Machine-learning estimates, not calculations

the cubic TaIr3(100)/body-centered tetragonal In(001) interface was studied in ML-estimated r²SCAN+rVV10, where its interface separation energy equals 3 J/m^2. the cubic LaNi2(111)/cubic YZn(100) interface was studied in ML-estimated r²SCAN+rVV10, where its interface separation energy equals 2.5 J/m^2. the cubic ZrOS(110)/cubic BeS(110) interface was studied in ML-estimated r²SCAN+rVV10, where its interface separation energy equals 0.9 J/m^2. Within ML-estimated r²SCAN+rVV10, Ce(001) on TiO2(100) (rutile structure) (remark: this method failed a lab check: a work of adhesion's change between two substrates) is found to have a work of interfacial separation per unit area of 2.1 J/m^2. the cubic GaP(111)A/orthorhombic RuP2(010) interface was studied in ML-estimated r²SCAN+rVV10, where its interface separation energy equals 1.6 J/m^2. the hexagonal V2AlC(0001)/cubic ScAl3(100) interface was studied in ML-estimated r²SCAN+rVV10, where its interface separation energy equals 4.3 J/m^2. the hexagonal ZnS(0001)A/cubic K2O(111) interface was studied in ML-estimated r²SCAN+rVV10, where its interface separation energy equals 0.4 J/m^2. Within ML-estimated r²SCAN+rVV10, the cubic TiC(100)/hexagonal Dy(10-10) interface is found to have an interface separation energy of 2.6 J/m^2.